# Learned estimates of DFT results for possibly hypothetical materials

crystal	symmetry	functional	electrical resistivity times electron MFP [×10⁻¹⁶ Ω m²]
Zr20Ge13	P2/m	ML-r2SCAN meta-GGA	30.0